Values estimated by a neural network (not simulated directly)

Ba7Ir2Te2 in Imm2 by ML-DFT-r2SCAN (remark: probably metallic, and in good metals electrons carry most of the heat) -> κL,min 0.249 W/mK
SbNS3 in C2/m by ML-r2SCAN+rVV10 -> κL,min 0.435 W/mK
Gd12FeTe4Os in I4mm by ML-r2SCAN+rVV10 (remark: probably metallic, and in good metals electrons carry most of the heat) -> κL,min 0.415 W/mK
Sc3Zn in Pm-3m by ML-DFT-r2SCAN (remark: probably metallic, and in good metals electrons carry most of the heat) -> κL,min 0.86 W/mK